Estimated by a model fitted to DFT

tetragonal zirconium(IV) oxide, diffusion of interstitial Mo, +1 charge state | ML-estimated r2SCAN meta-GGA | migration barrier: 2.09 eV